At the ML-r2SCAN with hybrid band edges level, the Si0.6Zr0.4O1.22N0.52/GaN interface (remark: a learned potential made the glass; this method failed a lab check) shows an electron barrier height of 2.0 eV.